Properties predicted by machine learning for known or invented materials.

Task: estimate the ML-r²SCAN+rVV10 with HSE06 band edges result for a film of NiAl(110) on fluorite-structured CdF2(111).
Answer: Schottky barrier height for electrons 0.2 eV

Q: What does ML-r²SCAN+rVV10 with HSE06 band edges give for CuPd(110) on MgSiN2(100) (β-NaFeO2 structure)?
A: The Schottky barrier height for electrons is 3.5 eV.

Task: estimate the ML-r²SCAN+rVV10 with HSE06 band edges result for Sr(111) on NaTaO3(120) (orthorhombic perovskite structure).
Answer: Schottky barrier height for electrons -0.3 eV

Q: What does ML-r²SCAN+rVV10 with HSE06 band edges give for a film of Ag(111) on rutile-structured MgF2(100)?
A: The Schottky barrier height for electrons is 2.4 eV.